ML-r²SCAN predicts that BaPt₄Si₁₂ in Im3̄ has an elastic constant (C44) of 14.9 GPa.
ML-r²SCAN predicts that BiZnVO₅ in P2₁/c has an elastic constant (C44) of 35.0 GPa.
ML-r²SCAN gives PdGa₅ in I4/mcm an elastic constant (C44) of 43.4 GPa.
ML-r²SCAN and HSE06 gives La₃MgO₆ in Cmc2₁ an elastic constant (C44) of 36.2 GPa.
ML-r²SCAN predicts that Pd₅AgZn₄ in P4/mmm has an elastic constant (C44) of 79.1 GPa.
ML-r²SCAN predicts that ZrMn8Pt7 in I4/mcm has an elastic constant (C44) of 95.3 GPa.
ML-r²SCAN+rVV10 gives CuNbSe₂ in P2₁/m an elastic constant (C44) of 45.4 GPa.
ML-r²SCAN predicts that Th₄AuC₂P in P6̄m2 has an elastic constant (C44) of 45.1 GPa.
ML-r²SCAN gives Zr₂Sc₄Ga₂As in Cc an elastic constant (C44) of 51.8 GPa.
ML-r²SCAN predicts that MnNb₆Pt₆Au₃ in R3̄m has an elastic constant (C44) of 63.3 GPa.
ML-r²SCAN gives Sc₅Ga₈Ni₂ in P321 an elastic constant (C44) of 68.7 GPa.
ML-r²SCAN predicts that Sc3Ir2Ge3 in P-6m2 has an elastic constant (C44) of 69.2 GPa.
ML-r²SCAN predicts that BaPdZn₃ in Cmcm has an elastic constant (C44) of 18.8 GPa.
ML-r²SCAN predicts that BaTi₄Sb₁₂ in Im3̄ has an elastic constant (C44) of 38.8 GPa.
ML-r²SCAN predicts that Ca2ScFe6Si6 in I4/mmm has an elastic constant (C44) of 59.7 GPa.
ML-r²SCAN predicts that CaNdNi6 in P3m1 has an elastic constant (C44) of 45.2 GPa.